Machine-learning estimates, not calculations

Within ML-estimated HSE06, interstitial Pd atoms with charge +2 in fluorite CaF2 is found to have a migration barrier of 2.13 eV.
The Fe_C-V_C pair in rock-salt TaC was studied in surrogate r2SCAN, where its long-range migration barrier equals 4.27 eV.
Within estimated HSE06, the +1 state of Na(i) in MgO [Fm-3m] (rock-salt) is found to have a migration energy of 1.04 eV.
Within ML-predicted HSE06, the +1 state of interstitial Pt in rhombohedral YOF is found to have a kinetic barrier to long-range diffusion of 1.29 eV.
Within ML-estimated r2SCAN, Ta(i) carrying total charge 0 in AlAs [F-43m] (zinc-blende) is found to have a migration barrier of 1.88 eV.
Within ML-predicted r2SCAN, the Y_Zn-V_Zn pair with charge -1 in ZnO [P63mc] (wurtzite) is found to have a diffusion barrier of 1.25 eV.
F_As + V_As complex with charge +3 in InGaAs2 [P-4m2] (ordered zinc-blende) was studied in ML-estimated HSE06, where its migration barrier equals 2.2 eV.
Interstitial W atoms with charge +6 in Al2O3 [R-3c] (corundum) was studied in ML-r2SCAN, where its migration energy equals 4.93 eV.
Within ML-predicted r2SCAN, Re migration by the interstitial mechanism in Cu2O [Pn-3m] (cuprite, charge +2) is found to have a diffusion barrier of 1 eV.
Within estimated HSE06, the interstitial Au atom with charge -1 in GaN (wurtzite) is found to have a hopping barrier for long-range diffusion of 0.91 eV.
Interstitial C atoms [-2] in Si3N4 [P63/m] (β-phase) was studied in ML-predicted r2SCAN, where its energy barrier for diffusion (excluding formation) equals 1.01 eV.
The Al_Zr-V_Zr pair carrying total charge -5 in tetragonal ZrO2 was studied in ML-estimated HSE06, where its migration barrier equals 2.59 eV.
Within estimated r2SCAN, mobile interstitial Ti in the 0 charge state in ZnTe (zinc-blende) is found to have a long-range migration barrier of 1.13 eV.
N(i) carrying total charge +5 in LaAlO3 [R-3c] (rhombohedral) was studied in ML-HSE06, where its migration enthalpy equals 2.14 eV.
The +3 state of Nb interstitial in bulk 2H-WSe2 was studied in ML-HSE06, where its migration enthalpy equals 1.69 eV.
Within ML-HSE06, interstitial Cr atoms in the +2 charge state in Ga2O3 [C2/m] (β-phase) is found to have a hopping barrier for long-range diffusion of 0.71 eV.
Interstitially diffusing Sc with charge +3 in Si (diamond-cubic) was studied in estimated HSE06, where its long-range migration barrier equals 1.45 eV.
Vacancy-mediated Hf diffusion in CdTe [F-43m] (zinc-blende, on Cd's site, paired with a vacancy of Cd, charge -2) was studied in estimated r2SCAN, where its energy barrier for diffusion (excluding formation) equals 1.38 eV.
Within ML-r2SCAN, Si_i [0] in monoclinic HfO2 is found to have an activation energy for migration of 2.3 eV.
Interstitially diffusing Ga in charge state +3 in bulk 2H-MoS2 was studied in estimated r2SCAN, where its activation energy for migration equals 1.2 eV.
Within surrogate r2SCAN, the C_O-V_O pair [-2] in La2O3 (hexagonal) is found to have a rate-limiting migration barrier of 2.09 eV.
Cr interstitial [+1] in SiO2 (α-quartz) was studied in ML-estimated r2SCAN, where its energy barrier for diffusion (excluding formation) equals 0.4 eV.
Within ML-estimated r2SCAN, W migration by the interstitial mechanism in InGaZnO4 [P2/m] (ordered crystalline, charge +2) is found to have a diffusion barrier of 1.03 eV.
Mobile interstitial N [+2] in SiC [P63mc] (4H) was studied in estimated HSE06, where its hopping barrier for long-range diffusion equals 1.95 eV.
Within surrogate r2SCAN, interstitial Br carrying total charge -1 in ZrSiO4 (zircon-type) is found to have a migration barrier of 0.16 eV.
Y(Be) diffusing via V(Be) carrying total charge -1 in BeO [P63mc] (wurtzite) was studied in ML-predicted HSE06, where its activation energy for migration equals 2.53 eV.
Interstitial As atoms in the +1 charge state in anatase TiO2 was studied in ML-r2SCAN, where its activation energy for migration equals 1.09 eV.
Within ML-predicted HSE06, Co migration by the interstitial mechanism in SiGe [F-43m] (ordered zinc-blende, charge +1) is found to have an activation energy for migration of 0.62 eV.
Within ML-estimated HSE06, the -1 state of interstitially diffusing Au in YF3 (orthorhombic) is found to have an activation energy for migration of 0.97 eV.
Ni atom at an interstitial site in the +3 charge state in tetragonal SrTiO3 was studied in surrogate HSE06, where its migration energy equals 2.04 eV.
Within surrogate r2SCAN, the Mo interstitial in the +2 charge state in C [Fd-3m] (diamond-cubic) is found to have a long-range migration barrier of 3.3 eV.
Interstitial vanadium diffusion in zircon-type HfSiO4 (charge state +3) was studied in estimated r2SCAN, where its migration barrier equals 0.72 eV.